Surrogate-model predictions

* 2H-WSe2 (space group P63/mmc), Zr on W's site next to interstitial H: ML-DFT-HSE06 E_bind for (Zr_{W}-H_{i}) (q = 0) from Zr_{W} (q = -1) + H_{i} (q = +1) (positive means attraction) 0.74 eV
* rutile SnO2 (space group P42/mnm), Zr on Sn's site next to a vacancy of Sn: estimated DFT-HSE06 E_bind for (Zr_{Sn}-v_{Sn}) (q = -4) from Zr_{Sn} (q = 0) + v_{Sn} (q = -4) (positive means attraction) 0.97 eV
* anatase (TiO2), complex of a Mg atom occupying a Ti lattice site and a Mn interstitial: ML-DFT-HSE06 E_bind for (Mg_{Ti}-Mn_{i}) (q = +2) from Mg_{Ti} (q = -2) + Mn_{i} (q = +4) (positive means attraction) 1.44 eV
* baddeleyite (ZrO2), complex of a Cu interstitial and an O self-interstitial: ML-DFT-HSE06 E_bind for neutral defects (positive means attraction) 3.41 eV
* zincite (ZnO), complex of an Ag atom occupying a Zn lattice site and a Ni interstitial: ML-estimated DFT-HSE06 E_bind for Fermi level in the middle of the gap (positive means attraction) 1.18 eV
* cubic GaAs, complex of a Ba atom occupying a Ga lattice site and a Cl atom occupying an As lattice site: ML-DFT-HSE06 E_bind for (Ba_{Ga}-Cl_{As}) (q = -1) from Ba_{Ga} (q = -1) + Cl_{As} (q = 0) (positive means attraction) 1.02 eV
* β-Ga2O3 (space group #12), complex of a Be atom occupying a Ga lattice site and an O self-interstitial: estimated DFT-HSE06 E_bind for neutral defects (positive means attraction) 1.58 eV
* wurtzite GaN (space group P63mc), Fe on Ga's site next to interstitial Ga: ML-estimated DFT-HSE06 E_bind for (Fe_{Ga}-Ga_{i}) (q = 0) from Fe_{Ga} (q = -1) + Ga_{i} (q = +1) (positive means attraction) 1.95 eV
* cuprite Cu2O, complex of a Na atom occupying a Cu lattice site and a H interstitial: surrogate DFT-HSE06 E_bind for Fermi level at the valence band maximum (positive means attraction) 0.43 eV
* cubic C (space group #227), complex of substitutional B and substitutional F: ML-predicted DFT-HSE06 E_bind for (B_{C}-F_{C}) (q = +2) from B_{C} (q = -1) + F_{C} (q = +3) (positive means attraction) 4.68 eV
* zinc-blende BAs, complex of a Si atom occupying an As lattice site and a Zr atom occupying a B lattice site: ML-DFT-HSE06 E_bind for (Si_{As}-Zr_{B}) (q = 0) from Si_{As} (q = -1) + Zr_{B} (q = +1) (positive means attraction) 0.58 eV
* alpha-quartz SiO2, complex of a F interstitial and a K interstitial: estimated DFT-HSE06 E_bind for Fermi level in the middle of the gap (positive means attraction) 1.52 eV
* bixbyite In2O3, complex of a F atom occupying an O lattice site and a Fe interstitial: ML-DFT-HSE06 E_bind for (F_{O}-Fe_{i}) (q = +1) from F_{O} (q = +1) + Fe_{i} (q = 0) (positive means attraction) 0.14 eV
* monoclinic HfO2 (space group P21/c), Y on Hf's site next to interstitial vanadium (V, which isn't a vacancy): ML-predicted DFT-HSE06 E_bind for (Y_{Hf}-vanadium_{i}) (q = +1) from Y_{Hf} (q = -1) + vanadium_{i} (q = +2) (positive means attraction) 0.7 eV
* theta-Al2O3, complex of a Co interstitial and a H interstitial: estimated DFT-HSE06 E_bind for Fermi level at the valence band maximum (positive means attraction) -1.08 eV
* rhombohedral perovskite LaAlO3, complex of a Br atom occupying an O lattice site and a H interstitial: ML-predicted DFT-HSE06 E_bind for neutral defects (positive means attraction) 2.59 eV
* 4H-SiC (space group P63mc), Ba on Si's site next to O on Si's site: ML-DFT-HSE06 E_bind for (Ba_{Si}-O_{Si}) (q = -2) from Ba_{Si} (q = -2) + O_{Si} (q = 0) (positive means attraction) 2.02 eV
* cubic Sc2O3 (space group Ia-3), Fe on Sc's site next to Ta on Sc's site: surrogate DFT-HSE06 E_bind for (Fe_{Sc}-Ta_{Sc}) (q = +2) from Fe_{Sc} (q = 0) + Ta_{Sc} (q = +2) (positive means attraction) 0.16 eV
* 2H-MoS2, complex of a N atom occupying a S lattice site and a missing Mo atom: estimated DFT-HSE06 E_bind for (N_{S}-v_{Mo}) (q = 0) from N_{S} (q = 0) + v_{Mo} (q = 0) (positive means attraction) 0.45 eV
* diamond cubic Si (space group Fd-3m), Bi on Si's site next to interstitial Cu: surrogate DFT-HSE06 E_bind for (Bi_{Si}-Cu_{i}) (q = 0) from Bi_{Si} (q = 0) + Cu_{i} (q = 0) (positive means attraction) 0.31 eV
* diamond-cubic Ge (space group Fd-3m), Ag on Ge's site next to Ga on Ge's site: ML-estimated DFT-HSE06 E_bind for (Ag_{Ge}-Ga_{Ge}) (q = -2) from Ag_{Ge} (q = -1) + Ga_{Ge} (q = -1) (positive means attraction) 0.09 eV
* 2H-AlN, complex of an As atom occupying a N lattice site and an In atom occupying an Al lattice site: ML-predicted DFT-HSE06 E_bind for (As_{N}-In_{Al}) (q = +3) from As_{N} (q = +3) + In_{Al} (q = 0) (positive means attraction) 0.39 eV
* zinc-blende SiGe (space group #216), complex of a F atom occupying a Ge lattice site and an In atom occupying a Ge lattice site, modeled as an ordered alloy: surrogate DFT-HSE06 E_bind for (F_{Ge}-In_{Ge}) (q = +2) from F_{Ge} (q = +3) + In_{Ge} (q = -1) (positive means attraction) 1.19 eV
* tetragonal O4 Si1 Zr1 (space group #141), complex of an Ag atom occupying a Si lattice site and a F interstitial: estimated DFT-HSE06 E_bind for (Ag_{Si}-F_{i}) (q = -2) from Ag_{Si} (q = -1) + F_{i} (q = -1) (positive means attraction) 0.95 eV
* monoclinic indium gallium zinc oxide (InGaZnO4) (space group #10), complex of a La atom occupying an In lattice site and a Mn atom occupying a Ga lattice site, modeled as an ordered alloy: ML-estimated DFT-HSE06 E_bind for (La_{In}-Mn_{Ga}) (q = +2) from La_{In} (q = 0) + Mn_{Ga} (q = +2) (positive means attraction) 0.15 eV
* cubic Y2O3, complex of a Ga atom occupying an Y lattice site and a missing O atom: ML-estimated DFT-HSE06 E_bind for (Ga_{Y}-v_{O}) (q = 0) from Ga_{Y} (q = 0) + v_{O} (q = 0) (positive means attraction) 1.09 eV
* monoclinic hafnium zirconium oxide (HfZrO4) (space group #7), complex of a Cu interstitial and an O self-interstitial, modeled as an ordered alloy: estimated DFT-HSE06 E_bind for (Cu_{i}-O_{i}) (q = -1) from Cu_{i} (q = +1) + O_{i} (q = -2) (positive means attraction) 0.69 eV
* zinc-blende ZnS, complex of a Si atom occupying a S lattice site and a missing Zn atom: surrogate DFT-HSE06 E_bind for neutral defects (positive means attraction) 2.51 eV
* BN (space group F-43m), Ca on B's site next to O on N's site: surrogate DFT-HSE06 E_bind for (Ca_{B}-O_{N}) (q = -1) from Ca_{B} (q = -1) + O_{N} (q = 0) (positive means attraction) 2.24 eV
* beta-Si3N4 (space group P63/m), As on Si's site next to B on Si's site: surrogate DFT-HSE06 E_bind for (As_{Si}-B_{Si}) (q = -2) from As_{Si} (q = -1) + B_{Si} (q = -1) (positive means attraction) -0.22 eV
* hexagonal La2O3, complex of a Mg atom occupying a La lattice site and a missing O atom: estimated DFT-HSE06 E_bind for (Mg_{La}-v_{O}) (q = -1) from Mg_{La} (q = -1) + v_{O} (q = 0) (positive means attraction) 0.04 eV